The numbers that follow are not calculations or measurements: all are machine-learned estimates of what the specified method would give. Some random noise has been added.

Turning to a vacancy whose nearest neighbours include two S and two Mg in diamond cubic Si (Fd$\bar{3}$m, cubic), the ML-estimated HSE06 total binding energy (neutral cluster relative to all its separate neutral parts, positive if bound) amounts to about 8.3 eV.
Applied to the vacancy-dopant cluster Be2V in diamond-cubic germanium (#227) after capturing interstitial palladium, ML-estimated HSE06 gives the sequential binding energy (energy with which the preformed neutral cluster holds one further neutral interstitial) as 3.24 eV.
When Cd on Ge's site next to Ti on Ge's site in diamond-cubic Ge (Fd-3m) is treated with ML-estimated HSE06, the E_bind for neutral defects (energy cost of separating the pair) is about 0.2 eV.
If you need the binding energy (positive if they attract) (between neutral defects) for the Mn interstitial adjacent to substitutional Pd on the Ge site in zinc-blende SiGe (an ordered alloy), ML-estimated HSE06 gives about 2.0 eV.
With exchange and correlation described by ML-estimated HSE06, the E_bind for neutral pair from neutral constituents (positive means attraction) for germanium-site selenium adjacent to interstitial zinc (Se_Ge–Zn_i) in zinc-blende Si0.5Ge0.5 (an ordered alloy) is 1.2 eV.
Checked the ML-estimated HSE06 capture energy (drop in energy on adding one neutral interstitial to the neutral cluster) for a single zirconium interstitial trapped by a cluster of two Al substituted next to a vacancy in Si and got about 1.6 eV.
For a vacancy with three Bi and one Te on neighbouring lattice sites in Si, the total association energy (energy released when the vacancy and all dopants come together, all species neutral) at the ML-estimated HSE06 level of theory is about 7.8 eV.
The predicted incremental binding energy (separate cluster and interstitial minus the combined complex, all neutral) for a single zirconium interstitial added to the dopant-decorated vacancy SeV in silicon-I, using ML-estimated HSE06, is about 3.0 eV.
As for the vacancy-centred AlAsV cluster in diamond-cubic Ge, the total binding energy (fully separated minus clustered, neutral charge states throughout) with ML-estimated HSE06 comes out at 2.39 eV.
Note on Fe on Ge's site next to Mn on Si's site in zinc-blende SiGe (F-43m, an ordered alloy): pairing energy for neutral pair from neutral constituents (positive means attraction) with ML-estimated HSE06 is about 1.92 eV.
In the ML-estimated HSE06 description of Al on Ge's site next to Ru on Si's site in zinc-blende SiGe (F-43m, an ordered alloy), the complex binding energy (neutral defects, energy cost of separating the pair) is 0.2 eV.
The ML-estimated HSE06 binding energy (positive if they attract) (between neutral defects) for a complex of an O interstitial and S on the Ge site in zinc-blende SiGe (an ordered alloy) is about 1.86 eV.
